- Ga₀.₈₇₅In₀.₁₂₅P/Ga₀.₃₁₂₅Al₀.₆₈₇₅P heterojunction, coherently strained to (001)-oriented GaAs: ML-HSE06 + spin-orbit coupling (remark: this method failed a lab check) E_v(In₀.₁₂₅Ga₀.₈₇₅P) - E_v(Al₀.₆₈₇₅Ga₀.₃₁₂₅P) 0.37 eV
- In₀.₆₂₅Al₀.₁₈₇₅Ga₀.₁₈₇₅As/Al₀.₁₂₅Ga₀.₈₇₅As₀.₆₂₅P₀.₃₇₅ heterojunction, coherently strained to (001)-oriented GaP: ML-HSE06 + spin-orbit coupling (remark: this method failed a lab check) E_v(In₀.₆₂₅Al₀.₁₈₇₅Ga₀.₁₈₇₅As) - E_v(Al₀.₁₂₅Ga₀.₈₇₅As₀.₆₂₅P₀.₃₇₅) 0.42 eV
- Ga₀.₃₁₂₅In₀.₆₈₇₅As/Al₀.₁₈₇₅In₀.₈₁₂₅As heterojunction, coherently strained to (001)-oriented In₀.₃₇₅Ga₀.₆₂₅Sb: ML-HSE06 + spin-orbit coupling (remark: this method failed a lab check) E_v(In₀.₆₈₇₅Ga₀.₃₁₂₅As) - E_v(In₀.₈₁₂₅Al₀.₁₈₇₅As) 0.14 eV
- gallium arsenide/Sn₀.₁₂₅Ge₀.₈₇₅ heterojunction, coherently strained to (001)-oriented Ge₀.₈₇₅Sn₀.₁₂₅: ML-HSE06 + spin-orbit coupling (remark: this method failed a lab check) E_v(GaAs) - E_v(Ge₀.₈₇₅Sn₀.₁₂₅) -0.55 eV
- GaSb₀.₄₃₇₅As₀.₅₆₂₅/Al₀.₄₃₇₅Ga₀.₅₆₂₅As₀.₉₃₇₅Sb₀.₀₆₂₅ heterojunction, coherently strained to (001)-oriented In₀.₄₉Ga₀.₅₁As: ML-HSE06 + spin-orbit coupling (remark: this method failed a lab check) E_v(GaAs₀.₅₆₂₅Sb₀.₄₃₇₅) - E_v(Al₀.₄₃₇₅Ga₀.₅₆₂₅As₀.₉₃₇₅Sb₀.₀₆₂₅) 0.39 eV
- GaAs/In0.375Ga0.625P on InAs(001): ML-HSE06 + spin-orbit coupling (remark: this method failed a lab check) E_v(GaAs) - E_v(In₀.₃₇₅Ga₀.₆₂₅P) 0.32 eV
- In0.875Al0.125As0.125P0.875/In0.1875Al0.8125As0.5625Sb0.4375 on InP(001): ML-HSE06 + spin-orbit coupling (remark: this method failed a lab check) E_v(In₀.₈₇₅Al₀.₁₂₅As₀.₁₂₅P₀.₈₇₅) - E_v(In₀.₁₈₇₅Al₀.₈₁₂₅As₀.₅₆₂₅Sb₀.₄₃₇₅) -0.51 eV
- GaSb₀.₄₃₇₅As₀.₅₆₂₅/Al₀.₉₃₇₅Ga₀.₀₆₂₅As₀.₈₁₂₅Sb₀.₁₈₇₅ heterojunction, coherently strained to (001)-oriented InP: ML-HSE06 + spin-orbit coupling (remark: this method failed a lab check) E_v(GaAs₀.₅₆₂₅Sb₀.₄₃₇₅) - E_v(Al₀.₉₃₇₅Ga₀.₀₆₂₅As₀.₈₁₂₅Sb₀.₁₈₇₅) 0.58 eV
- aluminum antimonide/aluminum antimonide heterojunction, coherently strained to (001)-oriented GaSb: ML-HSE06 + spin-orbit coupling (remark: this method failed a lab check) E_v(first layer) - E_v(second layer) 0.00 eV
- Ga₀.₄₃₇₅Al₀.₅₆₂₅N/Ga₀.₇₅In₀.₂₅N heterojunction, coherently strained to (0001)-oriented ZnO: ML-HSE06 + spin-orbit coupling (remark: this method failed a lab check) E_v(Al₀.₅₆₂₅Ga₀.₄₃₇₅N) - E_v(In₀.₂₅Ga₀.₇₅N) -0.48 eV
- Al₀.₈₇₅In₀.₁₂₅Sb/Al₀.₅In₀.₅As heterojunction, coherently strained to (001)-oriented InAs: ML-HSE06 + spin-orbit coupling (remark: this method failed a lab check) E_v(In₀.₁₂₅Al₀.₈₇₅Sb) - E_v(In₀.₅Al₀.₅As) 0.47 eV
- GaP₀.₀₆₂₅As₀.₉₃₇₅/Al₀.₇₅In₀.₂₅As heterojunction, coherently strained to (001)-oriented AlP₀.₆₂₅Sb₀.₃₇₅: ML-HSE06 + spin-orbit coupling (remark: this method failed a lab check) E_v(GaAs₀.₉₃₇₅P₀.₀₆₂₅) - E_v(In₀.₂₅Al₀.₇₅As) 0.42 eV